Machine-learning estimates, not calculations

Calculations on Sb migration by the interstitial mechanism in CdTe in F-43m (zinc-blende, charge -1) with estimated HSE06 yield a migration barrier of 0.73 eV.

Calculations on Sb on the Si site paired with a Si vacancy, q = 0 in Si in Fd-3m (diamond-cubic) with ML-r2SCAN yield a migration enthalpy of 1.32 eV.

Calculations on Al migration by the vacancy mechanism in InP in F-43m (zinc-blende, on In's site, paired with a vacancy of In, charge -3) with ML-HSE06 yield a rate-limiting migration barrier of 2.25 eV.

With estimated HSE06, we obtain for substitutional Ni on the Ga sublattice diffusing with a Ga vacancy, q = 0 in GaSb in F-43m (zinc-blende) a migration enthalpy of 1.46 eV.

Calculations on vacancy-mediated Ga diffusion in TaC in Fm-3m (rock-salt, on Ta's site, paired with a vacancy of Ta) with surrogate r2SCAN yield a migration barrier of 4.5 eV.

With estimated HSE06, we obtain for the F_O–V_O complex, q = +1 in TiO2 in P42/mnm (rutile) a rate-limiting migration barrier of 2.01 eV.

With ML-r2SCAN, we obtain for Sr on interstitial sites, q = +2 in HfO2 (monoclinic) a long-range migration barrier of 2.36 eV.

Calculations on Cr in interstitial configuration [-1] in SiGe in F-43m (ordered zinc-blende) with ML-r2SCAN yield an activation energy for migration of 0.85 eV.

Calculations on Co(Si) diffusing via V(Si) with charge +1 in SiC (3C) with estimated HSE06 yield a long-range migration barrier of 5.88 eV.

With ML-predicted r2SCAN, we obtain for Mn_int^+2 in SnO (tetragonal) a kinetic barrier to long-range diffusion of 0.67 eV.

Calculations on the interstitial Ar atom, q = 0 in AlAs (zinc-blende) with ML-predicted r2SCAN yield a rate-limiting migration barrier of 1.18 eV.

With ML-estimated HSE06, we obtain for substitutional Ag on the Ga sublattice diffusing with a Ga vacancy, q = -5 in GaAs in F-43m (zinc-blende) an energy barrier for diffusion (excluding formation) of 1.95 eV.

Calculations on Zr-site Be with an adjacent Zr vacancy [-6] in ZrO2 in P21/c (monoclinic) with surrogate r2SCAN yield a migration barrier of 1.85 eV.

Calculations on interstitially diffusing Pt, q = 0 in ZnTe (zinc-blende) with ML-estimated r2SCAN yield a migration enthalpy of 0.58 eV.

With ML-estimated r2SCAN, we obtain for P_Ge–V_Ge pair with charge -1 in Ge (diamond-cubic) an activation energy for migration of 1.62 eV.

With ML-estimated HSE06, we obtain for migration of interstitial Cd in SrTiO3 in I4/mcm (tetragonal, charge +2) a hopping barrier for long-range diffusion of 1 eV.

Calculations on interstitially diffusing Sn in the +4 charge state in ZnS (zinc-blende) with ML-r2SCAN yield a migration barrier of 1.94 eV.

Calculations on sulfur migration by the interstitial mechanism in ZrSiO4 in I41/amd (zircon-type, charge +2) with ML-estimated HSE06 yield a migration enthalpy of 1.37 eV.

Calculations on the Au interstitial in the +3 charge state in Al2O3 in R-3c (corundum) with ML-estimated r2SCAN yield a migration barrier of 2.54 eV.

Calculations on Re_Al with a neighbouring V_Al [+1] in wurtzite AlN with ML-estimated r2SCAN yield an activation energy for migration of 3.32 eV.

Calculations on the -3 state of Ga-site B with an adjacent Ga vacancy in GaP in F-43m (zinc-blende) with ML-estimated r2SCAN yield a kinetic barrier to long-range diffusion of 2.36 eV.

With ML-r2SCAN, we obtain for the +3 state of mobile interstitial Br in Ga2O3 (β-phase) a migration barrier of 0.72 eV.